Rough figures, taken from calculations and perturbed at random.

At the approximate r²SCAN level, the partition energy (inside In0.5Al0.5As less inside InP) for a substitutional Si impurity (Al or In site) at the In$_{0.5}$Al$_{0.5}$As/InP(001) interface (at a coverage of 1.43 × 10¹⁴ atoms cm⁻²) is about 0.31 eV.
For Cd in place of Ga or In at the interface of In0.25Ga0.75N on GaN(0001) (2.85×10¹⁴ per cm²) (remark: a nearly equal site gives another shift), we find the approximate r²SCAN partition energy (inside In0.25Ga0.75N less inside GaN) to be -0.4 eV.
Estimated partition energy (inside Ge less inside Si) for the Ge/Si(110) heterojunction with S on an interfacial Ge or Si site (at a coverage of 1.59 × 10¹⁴ atoms cm⁻²) (approximate HSE): about -0.41 eV.
Based on approximate r²SCAN, the partition energy (inside In0.5Al0.5As less inside InP) for a substitutional Te impurity (As or P site) at the In$_{0.5}$Al$_{0.5}$As/InP(001) interface (at a coverage of 1.43 × 10¹⁴ atoms cm⁻²) is estimated at 0.1 eV.
[approximate r²SCAN] The partition energy (inside In0.5Ga0.5P less inside GaAs) for F as an interstitial at the interface of In0.5Ga0.5P on GaAs(001) (1.56×10¹⁴ per cm²) is -0.04 eV.
With the approximate r²SCAN functional, the partition energy (inside In0.5Ga0.5P less inside GaAs) for a substitutional Si impurity (Ga or In site) at the In$_{0.5}$Ga$_{0.5}$P/GaAs(001) interface (at a coverage of 1.56 × 10¹⁴ atoms cm⁻²) works out to -0.2 eV.
For the Al$_{0.25}$Ga$_{0.75}$N/GaN(0001) heterojunction with an interfacial Cu interstitial (at a coverage of 2.85 × 10¹⁴ atoms cm⁻²), we find the approximate HSE partition energy (inside Al0.25Ga0.75N less inside GaN) to be -0.06 eV.
